{"formula": "La3NiGaS7", "sg": "Pmn21", "xc": "ML-r2SCAN and HSE06", "total (electronic + ionic) dielectric constant": 16.5}
{"formula": "Pd4CuInP", "sg": "P4/mmm", "case": "(110)-oriented surface", "xc": "an ML model of the study of adsorption in HSE06+D4 (starting from r2SCAN's structures)", "adsorption energy ΔE_O calculated with HSE06+D4 [eV]": 0.88}
{"formula": "Zr2Ag on CdSe(10-10)", "xc": "ML-r2SCAN with HSE06 band edges", "remark": "this method failed a lab check", "Schottky barrier to the conduction band [eV]": -0.29}
{"formula": "largely disordered HfY electrode on a-ZrO2", "xc": "ML-r²SCAN", "remark": "a learned potential made the glass; this method failed a lab check", "metal gate effective work function [eV]": 3.52}
{"formula": "Al4SnO7", "sg": "Pmn21", "case": "scandium dopant on an aluminum site (Sc_Al), in the growth regime where the defect forms most readily", "xc": "ML-r2SCAN with HSE06 band edges", "remark": "further charges may be stable", "defect formation energy with EF halfway between the VBM and CBM [eV]": 0.91}
{"formula": "HgMgSe2", "sg": "I-42d", "case": "(102)-oriented surface", "xc": "ML-r2SCAN+rVV10", "ionisation energy [eV]": 6.05}
{"formula": "monoclinic La2SiO5(010)/orthorhombic SiS2(010) heterointerface", "xc": "ML-r2SCAN+rVV10 with HSE06 band edges", "valence band discontinuity ΔEv (positive if higher in La2SiO5) [eV]": 0.18}
{"formula": "Cr(110) on a PbO(001) (litharge structure) substrate", "xc": "ML-r2SCAN+rVV10 with HSE06 band edges", "Schottky barrier to the conduction band [eV]": 0.54}